A fitted model's guesses for real and hypothetical materials:

Calculations on the Sc(0001)/single-layer PtSe2 contact with ML-r2SCAN+rVV10 yield an ideal work of separation (unrelaxed) of 3.81 J/m².
Calculations on the CoSi2(110)/single-layer phosphorene contact with ML-r2SCAN+rVV10 yield an ideal work of separation (unrelaxed) of 1.93 J/m².
Calculations on the CoSi2(110)/single-layer GeS contact with ML-r2SCAN+rVV10 yield an ideal work of separation (unrelaxed) of 1.81 J/m².
With ML-r2SCAN+rVV10, we obtain for the VN(100)/single-layer SnS2 contact an ideal work of separation (unrelaxed) of 0.86 J/m².
Calculations on the Td-MoTe2/single-layer WS2 contact with ML-r2SCAN+rVV10 yield an ideal work of separation (unrelaxed) of 0.26 J/m².
With ML-r2SCAN+rVV10, we obtain for the Ir(110)/single-layer MoSSe (S side down) contact an ideal work of separation (unrelaxed) of 1.93 J/m².
With ML-r2SCAN+rVV10, we obtain for the Ti2CCl2/single-layer h-BN contact an ideal work of separation (unrelaxed) of 0.26 J/m².
With ML-r2SCAN+rVV10, we obtain for monolayer WSi2N4 on TaC(100) an ideal work of separation (unrelaxed) of 0.44 J/m².
Calculations on the VSe2/single-layer ZrSe3 contact with ML-r2SCAN+rVV10 yield an ideal work of separation (unrelaxed) of 0.30 J/m².
Calculations on the Pd(100)/single-layer InSe contact with ML-r2SCAN+rVV10 yield an ideal work of separation (unrelaxed) of 1.38 J/m².
Calculations on the Sb(0001)/single-layer SnSe2 contact with ML-r2SCAN+rVV10 yield an ideal work of separation (unrelaxed) of 0.30 J/m².
Calculations on the Ta(111)/single-layer HfS2 contact with ML-r2SCAN+rVV10 yield an ideal work of separation (unrelaxed) of 2.43 J/m².
Calculations on the Cu3Au(111)/single-layer MoSSe (S side down) contact with ML-r2SCAN+rVV10 yield an ideal work of separation (unrelaxed) of 0.85 J/m².
Calculations on the graphite/single-layer WSSe (S side down) contact with ML-r2SCAN+rVV10 yield an ideal work of separation (unrelaxed) of 0.33 J/m².
Calculations on the VN(100)/single-layer GaSe contact with ML-r2SCAN+rVV10 yield an ideal work of separation (unrelaxed) of 0.44 J/m².
With ML-r2SCAN+rVV10, we obtain for the In(101)/single-layer MoSe2 contact an ideal work of separation (unrelaxed) of 0.44 J/m².
With ML-r2SCAN+rVV10, we obtain for the NbS2/single-layer ZrS3 contact an ideal work of separation (unrelaxed) of 0.28 J/m².
With ML-r2SCAN+rVV10, we obtain for the NiAl(110)/single-layer PtS2 contact an ideal work of separation (unrelaxed) of 1.35 J/m².
Calculations on the Cu(110)/single-layer WSe2 contact with ML-r2SCAN+rVV10 yield an ideal work of separation (unrelaxed) of 0.89 J/m².
Calculations on the Cr(110)/single-layer ZrNCl contact with ML-r2SCAN+rVV10 yield an ideal work of separation (unrelaxed) of 0.88 J/m².
With ML-r2SCAN+rVV10, we obtain for monolayer Bi2Se3 on Mo(110) an ideal work of separation (unrelaxed) of 4.78 J/m².
Calculations on the TaN(110)/single-layer WSi2N4 contact with ML-r2SCAN+rVV10 yield an ideal work of separation (unrelaxed) of 1.11 J/m².
With ML-r2SCAN+rVV10, we obtain for the Cu(100)/single-layer InSe contact an ideal work of separation (unrelaxed) of 0.85 J/m².
Calculations on the MoSi2(110)/single-layer GaTe contact with ML-r2SCAN+rVV10 yield an ideal work of separation (unrelaxed) of 0.81 J/m².
With ML-r2SCAN+rVV10, we obtain for the NiAl(110)/single-layer GaSe contact an ideal work of separation (unrelaxed) of 0.32 J/m².
With ML-r2SCAN+rVV10, we obtain for monolayer BiOCl on TaC(100) an ideal work of separation (unrelaxed) of 0.48 J/m².
Calculations on the Fe(110)/single-layer ZrSe3 contact with ML-r2SCAN+rVV10 yield an ideal work of separation (unrelaxed) of 2.51 J/m².
With ML-r2SCAN+rVV10, we obtain for the V(110)/single-layer PtSe2 contact an ideal work of separation (unrelaxed) of 3.60 J/m².
With ML-r2SCAN+rVV10, we obtain for the graphite/single-layer phosphorene contact an ideal work of separation (unrelaxed) of 0.34 J/m².
Calculations on the V(110)/single-layer MoSi2N4 contact with ML-r2SCAN+rVV10 yield an ideal work of separation (unrelaxed) of 1.10 J/m².